Estimated by a model fitted to DFT

| Compound | Space group | System | Functional | Remark | Result |
|---|---|---|---|---|---|
| monoclinic HfO2 | - | nearest-neighbor pair of Ti in place of one Hf atom and a Ta_Hf substitution | surrogate HSE06 | - | binding energy for Ta_Hf(+1) + Ti_Hf(+1) → Ta_Hf–Ti_Hf(+2) -0.12 eV |
| ZnO | P63mc | interstitial iron diffusion, wurtzite, charge +2 | surrogate r2SCAN | - | migration barrier 0.77 eV |
| 4H-SiC | - | Cu_Si-Si_C complex | estimated HSE06 | - | pair binding energy at total charge -2 0.76 eV |
| quartz-type GeO2 | - | interstitial Li beside F substituting for O | surrogate HSE06 | - | pair binding energy at total charge +2 -0.62 eV |
| zinc-blende ZnS | - | manganese substituting for zinc paired with silicon on the zinc site | ML-estimated HSE06 | - | charge-conserving binding energy for Mn_Zn(-1) + Si_Zn(+2) → Mn_Zn–Si_Zn(+1) 1.13 eV |
| 2H-MoS2 | - | substitutional Te on the S site and the As_Mo substitutional defect on neighbouring sites | ML-HSE06 | - | binding energy of the pair in charge state -1 0.26 eV |
| C | Fd-3m | Sc on C's site next to interstitial C | surrogate HSE06 | shallow levels aren't counted | thermodynamic -1/-2 level above the valence band 4.72 eV |
| zinc-blende GaSb | F-43m | Zn on Ga's site next to interstitial Mn | ML-estimated HSE06 | shallow levels aren't counted | transition level above valence band (+1/0) 0.36 eV |
| diamond cubic elemental silicon | Fd$\bar{3}$m | vanadium interstitial neighboring a silver substitutional | ML-predicted HSE | - | complex binding energy (energy released on pairing) for neutral defects 2.04 eV |
| θ-Al2O3 | - | Ba_Al substitution next to interstitial H | ML-HSE06 | - | E_B (neutral) 5.1 eV |
| GaP | F-43m | migration of interstitial F, zinc-blende, charge +1 | ML-estimated r2SCAN | - | migration enthalpy 1.52 eV |
| anatase TiO2 | I41/amd | Re on the Ti sublattice and interstitial Li on neighbouring sites | ML-HSE06 | - | equilibrium binding energy at the conduction band's bottom 0 eV |
| wurtzite AlN | P63mc | nearest-neighbor pair of Mn in place of one Al atom and a Cl_N substitution | ML-HSE06 | - | pair binding energy for a Fermi level at the valence band's top -1.44 eV |
| α-quartz SiO2 | - | mobile interstitial Ga with charge +3 | ML-HSE06 | - | kinetic barrier to long-range diffusion 0.19 eV |
| hexagonal La2O3 | - | C on La's site next to P on La's site | ML-estimated HSE06 | - | binding energy of the -5 complex 1.68 eV |
| wurtzite GaN | - | Li on the Ga sublattice adjacent to a single N interstitial | estimated HSE06 | - | binding energy (positive if they attract) (Li_Ga(0) + N_i(+2) → Li_Ga–N_i(+2)) 3.71 eV |
| bixbyite In2O3 | Ia-3 | 1NN complex of a single Zn atom replacing In with a single Fe interstitial | estimated HSE06 | shallow levels aren't counted | E(+2/+1) − E_VBM 1.37 eV |
| zinc-blende CdTe | - | C on Te's site next to Se on Te's site | ML-HSE06 | - | defect-pair binding energy for C_Te(0) + Se_Te(0) → C_Te–Se_Te(0) 0.15 eV |
| zinc-blende SiGe | F-43m | nearest-neighbor pair of an extra, interstitial Li atom and Sb in place of one Si atom, an ordered alloy | ML-estimated HSE06 | shallow levels aren't counted | transition level above valence band (+2/0) 0.9 eV |
| rhombohedral LaAlO3 | - | Mo on Al's site next to a vacancy of La | surrogate HSE06 | - | charge-neutral pair binding energy 9.16 eV |
| diamond-cubic Ge | Fd-3m | V_Ge defect adjacent to substitutional Cl on the Ge site | surrogate HSE06 | shallow levels aren't counted | ε(0/-1) − E_V 0.2 eV |
| monoclinic Ga2O3 | - | nearest-neighbor pair of an extra, interstitial carbon atom and iodine at an oxygen site | ML-HSE06 | - | binding energy for E_F pinned at mid-gap -0.85 eV |
| Hf0.5Zr0.5O2 in hafnia's polar orthorhombic form, with Hf and Zr in alternate (001) planes | - | Ta on Hf's site next to interstitial Na | ML-predicted HSE06 | - | binding energy (positive if they attract) (between neutral defects) 0.73 eV |
| CuAu-I ordered InGaAs2 | P-4m2 | complex of Te occupying one As site and one Y atom in place of a host In atom at nearest-neighbour separation, an ordered alloy | ML-HSE06 | - | pair binding energy (Te_As(+1) + Y_In(0) → Te_As–Y_In(+1)) 0.04 eV |
| zinc-blende InP | - | As_P substitution paired with Se on the P site | surrogate HSE06 | - | binding energy at E_F = the conduction band's bottom -0.04 eV |
| β-Si3N4 | - | Mg atom occupying a Si site next to a Cr_i interstitial | ML-estimated HSE06 | shallow levels aren't counted | thermodynamic charge transition level (0/-1) from the valence band 2.67 eV |
| Y3Al5O12 | Ia-3d | interstitial Fe carrying total charge +2, garnet | ML-r2SCAN | - | rate-limiting migration barrier 0.78 eV |
| ZnTe | F-43m | Cl on Te's site next to Nb on Zn's site | ML-estimated HSE06 | shallow levels aren't counted | +2/+1 thermodynamic level (from VBM) 0.84 eV |
| bulk hexagonal BN | - | C substituting for B with Li at a site normally held by B as its nearest neighbour | ML-HSE06 | - | binding energy (positive if they attract) (C_B(+1) + Li_B(-2) → C_B–Li_B(-1)) 2.78 eV |
| zinc-blende GaAs | - | C-on-As substitution next to one In atom in place of a host Ga atom | estimated HSE06 | - | neutral binding energy 0.07 eV |
| bixbyite Y2O3 | - | nearest-neighbour configuration of a single Ta atom replacing Y and the Cl-on-O substitution | ML-estimated HSE06 | - | neutral complex dissociation energy 0.93 eV |
| zircon-type HfSiO4 | - | Si on the Hf sublattice and F at a site normally held by O on neighbouring sites | surrogate HSE06 | - | pair binding energy for a Fermi level at the conduction band's bottom 0.36 eV |